Estimated by a model fitted to DFT

Compound; Theory; Remark; Work of separation W_sep [J/m2]
Hf(0001) (P6₃/mmc) with a SrMg(100) (Pm-3m) overlayer; estimated r²SCAN+rVV10; -; 2.1
Fe₂B(001) (I4/mcm) with a HoMg(100) (Pm-3m) overlayer; estimated r²SCAN+rVV10; -; 4
Cs₂ZrCl₆(111) (Fm-3m) with a PtTe₂(0001) (P-3m1) overlayer; estimated r²SCAN+rVV10; this method failed a lab check: work of separation; 0.2
Pm-3m SrMg(100) on P63/mmc MoTe2(0001); estimated r²SCAN+rVV10; this method failed a lab check: work of separation; 0.9
AlGa₃N₄(010) (Cm) [wurtzite (11-20)] with a Zr₂InN(0001) (P6₃/mmc) overlayer; estimated r²SCAN+rVV10; this method failed a lab check: work of separation; 3.4
Ga₂O₃(100) (C2/m) with a NbIr(101) (P4/mmm) overlayer; estimated r²SCAN+rVV10; this method failed a lab check: work of separation; 2
Im-3m Mo(100) on R-3m KLaTe2(11-20); estimated r²SCAN+rVV10; this method failed a lab check: work of separation; 1.4
NiSb₂(101) (Pnnm) with a Nb₃B₄(001) (Immm) overlayer; estimated r²SCAN+rVV10; -; 2.8
Fm-3m Pb(111) on F-43m BeS(111)A; estimated r²SCAN+rVV10; this method failed a lab check: work of separation; 0.6
AgMg(110) on TiO2(001) (anatase structure); estimated r²SCAN+rVV10; this method failed a lab check: a work of adhesion's change between two substrates; 1.3
GaGeTe(0001) (R-3m) with an IrSi(011) (Pnma) overlayer; estimated r²SCAN+rVV10; this method failed a lab check: work of separation; 0.5
AgGaSe₂(110) (I-42d) with a Ru(10-10) (P6₃/mmc) overlayer; estimated r²SCAN+rVV10; this method failed a lab check: work of separation; 2.5